Zn2SnS4 [Cmmm], Ru on Sn's site, in the growth that favours it most by ML-r²SCAN with HSE06 band edges (remark: further charges may be stable) -> formation energy in the +1 charge state with the Fermi level at the valence band maximum 0.78 eV
ZrRh₂(111) surface [Fd3̄m] by ML-r2SCAN meta-GGA -> direction-averaged surface stress (tensile positive) 2.20 N/m
Mn₂TlSn [I422] by ML-r2SCAN meta-GGA -> P-wave velocity V_P 3.37 km s⁻¹
Ti₄Cu₅Al [P1̄] by ML-r2SCAN meta-GGA -> fraction of incident sunlight absorbed by an opaque specimen 42.8 %